Na₃TaCdNi₄O₁₀ (space group No. 12)
functional: ML-HSE06
static dielectric constant ε0: 13.5

Cs₂NaPuF₆ (space group No. 225)
functional: ML-r2SCAN+U and HSE06
static dielectric constant ε0: 7.9

Hg₂CdSe₃ (space group No. 9)
functional: ML-r2SCAN and r2SCAN+rVV10
static dielectric constant ε0: 19.1

Sr₃MgCoO₆ (space group No. 15)
functional: ML-r2SCAN+U and HSE06
static dielectric constant ε0: 12.2